Calculated results with some random noise added

{"formula": "monoclinic HfO2", "sg": "P21/c", "case": "Sn on the Hf sublattice and a vacancy left by a missing Hf atom on neighbouring sites", "xc": "approximate HSE06", "remark": "the host may rearrange around Sn_Hf–v_Hf(0); the host may rearrange around Sn_Hf–v_Hf(-1); Sn_Hf–v_Hf can rearrange into a lower defect", "transition level above valence band (0/-1) [eV]": 1.26}